compound & symmetry & functional & product of resistivity and electron mean free path along the most favourable axis [×10⁻¹⁶ Ω m²] \\
\hline
Ag3InSb & Cmcm & ML-DFT (r2SCAN) & 14.5 \\
O₈Ag₂In₃ & Cmmm, #65 & ML-DFT (r2SCAN) & 28.8 \\